Neural-network predictions for known or invented materials.

With ML-r2SCAN+rVV10, we obtain for zinc (0001) deposited on sodium fluoride (001) (remark: this method failed a lab check) a work of separation of 0.31 J/m².
With ML-r2SCAN+rVV10, we obtain for osmium (0001) deposited on S-terminated Ti2SC (0001) (remark: this method failed a lab check) a work of separation of 2.41 J/m².
Calculations on Pb(111) on LiF(001) (rock salt structure) with ML-r2SCAN+rVV10 (remark: this method failed a lab check) yield a work of separation of 0.25 J/m².
With ML-r2SCAN+rVV10, we obtain for lead (111) deposited on yttrium fluoride (001) (remark: this method failed a lab check) a work of separation of 0.39 J/m².
Calculations on AgMg (110) deposited on yttrium fluoride (111) with ML-r2SCAN+rVV10 (remark: this method failed a lab check) yield a work of separation of 0.76 J/m².
With ML-r2SCAN+rVV10, we obtain for cobalt (0001) deposited on polar orthorhombic hafnia-type hafnium oxide (110) (remark: this method failed a lab check) a work of separation of 1.76 J/m².
Calculations on gold (001) deposited on ditungsten carbide (111) with ML-r2SCAN+rVV10 (remark: this method failed a lab check) yield a work of separation of 3.05 J/m².
With ML-r2SCAN+rVV10, we obtain for Cu3Au (111) deposited on niobium nitride (110) (remark: this method failed a lab check) a work of separation of 2.75 J/m².